{"compound": "F5Ga", "space_group": "P-3m1, #164", "system": "(01-13) facet", "method": "ML-RPBE", "nitrogen adsorption energy calculated with the RPBE functional [eV]": 2.7}
{"compound": "pyrite iridium oxide", "system": "(111) facet", "method": "ML-r2SCAN", "CO adsorption energy (r2SCAN) [eV]": -2.2}
{"compound": "Ti6ZnSnRh", "space_group": "P-62m, #189", "system": "(21-30) facet", "method": "ML-RPBE", "oxygen adsorption energy calculated with the RPBE functional [eV]": -3.3}
{"compound": "CaCu4O3", "space_group": "I4/mmm, #139", "system": "(110) facet", "method": "ML-RPBE", "adsorption energy of OH calculated with the RPBE functional [eV]": 0.3}
{"compound": "Si3NiO", "space_group": "Cmcm, #63", "system": "(130) facet", "method": "ML-RPBE", "hydrogen adsorption energy calculated with the RPBE functional [eV]": -0.4}
{"compound": "BaPd4In6", "space_group": "I-42m, #121", "system": "(101) facet", "method": "an ML model of the study of adsorption in HSE06+D4 (starting from r2SCAN's structures)", "HSE06-D4 adsorption energy of CO [eV]": -1.3}
{"compound": "As4InSe7", "space_group": "C2/c, #15", "system": "(011) facet", "method": "ML-RPBE", "nitrogen adsorption energy calculated with the RPBE functional [eV]": 1.6}
{"compound": "V5Sb4", "space_group": "I4/m, #87", "system": "(110) facet", "method": "an ML model of the study of adsorption in HSE06+D4 (starting from r2SCAN+rVV10's structures)", "H* adsorption energy ΔE_ads (hybrid DFT, HSE06+D4) [eV]": 0.3}
{"compound": "SrCaAg4As4", "space_group": "Cm", "system": "(010) surface", "method": "an ML model of the study of adsorption in HSE06 (starting from r2SCAN's structures)", "E_ads of OH (HSE06) [eV]": -0.7}
{"compound": "CaMg10Ti9Pd2", "space_group": "P-1, #2", "system": "(100) facet", "method": "ML-r2SCAN", "H adsorption energy (r2SCAN) [eV]": -0.8}
{"compound": "MgPdIn4", "space_group": "I4/mcm, #140", "system": "(110) facet", "method": "ML-r2SCAN", "CH3 adsorption energy (r2SCAN) [eV]": 0.7}
{"compound": "V6W5Ru", "space_group": "Immm, #71", "system": "(011) facet", "method": "ML-RPBE", "hydrogen adsorption energy calculated with the RPBE functional [eV]": -0.8}
{"compound": "Nb3Si8Pd", "space_group": "R3m, #160", "system": "(11-20) facet", "method": "an ML model of the study of adsorption in HSE06+D4 (starting from r2SCAN's structures)", "HSE06-D4 adsorption energy of NH3 [eV]": -1.3}
{"compound": "HfPd12In3", "space_group": "P1, #1", "system": "(1-20) facet", "method": "ML-RPBE", "adsorption energy of OH calculated with the RPBE functional [eV]": -0.3}
{"compound": "RuIr3In4", "space_group": "Im-3m, #229", "system": "(211) facet", "method": "ML-r2SCAN", "H adsorption energy (r2SCAN) [eV]": -0.8}
{"compound": "Ca2MgIn2", "space_group": "P-1, #2", "system": "(010) facet", "method": "ML-RPBE", "hydrogen adsorption energy calculated with the RPBE functional [eV]": -0.3}